Estimates, from a fitted model

Columns: ML-estimated E_g^dir [eV]; ML-estimated Debye temperature θ_D [kelvin]
Zn0.8Co1.2Al2O5 is 4.1 684
Sr2BiNbO6 (R-3) is 3.3 352
GeS0.13Se0.87 is 1.2 227
GaP0.94Bi0.06 is 2.0 406
Ba3As2 (Fm-3m) is 1.0 175
Ni0.94Cr0.06WO4 is 2.8 434
Ge0.82Sn0.18S is 1.5 254
Mg0.1Mn1.9SiS4 (Pnma) is 2.4 343